Estimates only: a machine-learned model predicted what each named method would give, and no value below is a calculation or measurement. Some random noise has been added.

The ML-predicted r2SCAN data give the bulk-to-interface segregation energy for the Nb interstitial at the interface that SiGe(001) forms with Eu (remark: an idealized interface) as -2.26 eV.
Question: For substitutional Sb at the boundary between Si(001) and a film of amorphous Al2Ti2O7 (remark: an idealized interface; a learned potential made the glass), what is the bulk-to-interface transfer energy (dopant energy at the best interface site minus that in the semiconductor) in ML-predicted r2SCAN? Answer: -0.3 eV.
For a system consisting of the Cl_i defect located at the Si(001)/TaAl3 boundary (remark: an idealized interface), the ML-predicted r2SCAN interfacial segregation energy (energy at the preferred interface site, taking the semiconductor interior as zero) is -1.95 eV.
In the case of an interstitial B atom at the junction of ScSi and Si(111) (remark: an idealized interface), the bulk-to-interface segregation energy from ML-predicted r2SCAN is about -3.52 eV.
For Sb substituting for Si at the interface between NiGe and SiGe(001) (remark: an idealized interface), ML-predicted r2SCAN gives the interfacial segregation energy (energy at the preferred interface site, taking the semiconductor interior as zero) as -1.2 eV.
At the ML-predicted r2SCAN level, the segregation energy per atom (most stable interface position minus a position inside the semiconductor) for the In_Si substitutional defect where Ni3Ge (Cu3Au type) meets Si(001) (remark: an idealized interface) is about -1.3 eV.
Using ML-predicted r2SCAN, we find that the bulk-to-interface transfer energy (dopant energy at the best interface site minus that in the semiconductor) for amorphous La0.8Si0.2O1.6 on Si(001) with the Cu interstitial at the interface (remark: an idealized interface; a learned potential made the glass) is 0.38 eV.
The value we adopt for the ML-predicted r2SCAN interfacial segregation energy of the CuZn (relaxed from COD 9008814)/Ge(001) interface with substitutional As (remark: an idealized interface) is -0.8 eV.
The best-site segregation energy for an interstitial F atom at the interface that Si(001) forms with Ni2Ga3 (remark: an idealized interface), according to ML-predicted r2SCAN, is -1.17 eV.
Turning to an interstitial Zr atom at the buried interface of Y5Sn3-covered Si(001) (remark: an idealized interface), the ML-predicted r2SCAN dopant segregation energy amounts to -1.74 eV.
The segregation energy (negative when the best interface site is more stable than a site inside the semiconductor) obtained with ML-predicted r2SCAN for a single F interstitial at the plane of contact between Nb3Ge (A15) and Ge(111) (remark: an idealized interface) is -0.66 eV.
For substitutional Mg on the Si site at the interface of Zn (hcp) on Si(110) (remark: an idealized interface), the segregation energy (final minus initial energy as the dopant leaves the semiconductor interior for the best interface site) at the ML-predicted r2SCAN level of theory is -2.73 eV.
